# Neural-network predictions for possibly hypothetical materials

Compound & Space group & Case & Theory & Antisite pair formation energy (nearby sites) [eV] \\
\hline
SmFe4Ge2 & P42/mnm & Fe and Ge on each other's sites, charge: 0 & ML-DFT (r2SCAN) & 1.43 \\
orthorhombic Cu₂GeTe₃ & Imm2 & one copper and one germanium atom with their lattice sites swapped, charge: 0 & ML-r2SCAN+rVV10 & 0.92 \\
tetragonal BaMg₈Zn₄ & I4/mmm & one magnesium and one zinc atom with their lattice sites swapped, charge: 0 & ML-DFT (r2SCAN) & 0.16 \\
TiPd3 & I4/mmm & Ti and Pd on each other's sites, charge: 0 & ML-DFT (r2SCAN) & 1.25 \\
rhombohedral CdTiO₃ & R3c & one titanium and one cadmium atom with their lattice sites swapped, charge: 0 & ML-DFT (r2SCAN) & 1.04 \\
antiferroelectric orthorhombic PbHfO₃ & - & one lead and one hafnium atom with their lattice sites swapped, charge: 0 & ML-DFT (r2SCAN) & 2.83 \\
tetragonal As₃Rh₂W₄Se₆ & P4̄m2 & one tungsten and one selenium atom with their lattice sites swapped, charge: 0 & ML-DFT (r2SCAN) & 6.05 \\
orthorhombic Sr₄Lu₄O₁₁ & Cmmm & one lutetium and one strontium atom with their lattice sites swapped, charge: 0 & ML-r2SCAN+U & 1.37 \\
rhombohedral MnZr₃Se₈ & R3̄m & one zirconium and one manganese atom with their lattice sites swapped, charge: 0 & ML-r2SCAN+rVV10 & 0.21 \\
tetragonal NiGa & P4/mmm & one gallium and one nickel atom with their lattice sites swapped, charge: 0 & ML-DFT (r2SCAN) & 1.61 \\
tetragonal ordered Mg₀.₂₅Zn₀.₇₅Se & I4̄2m & one magnesium and one zinc atom with their lattice sites swapped, charge: 0 & ML-DFT (r2SCAN) & -0.04 \\
monoclinic Rb₃Ba₁₀Cu₂Nb₁₅O₅₀ & Pm & one copper and one rubidium atom with their lattice sites swapped, charge: 0 & ML-DFT (r2SCAN) & 2.16 \\
cubic MgFe₂O₄ & Fd3̄m & one iron and one magnesium atom with their lattice sites swapped, charge: 0 & ML-DFT (r2SCAN) & 0.66 \\
AcIr2Al5 & Immm & Ir and Al on each other's sites, charge: 0 & ML-r2SCAN+rVV10 & 2.39 \\
orthorhombic SnS & Pnma & one sulfur and one tin atom with their lattice sites swapped, charge: 0 & ML-r2SCAN+rVV10 & 3.72 \\
orthorhombic ordered Hf₂.₆₂₅Zr₀.₃₇₅GeRu & Cmcm & one germanium and one hafnium atom with their lattice sites swapped, charge: 0 & ML-DFT (r2SCAN) & 1.96 \\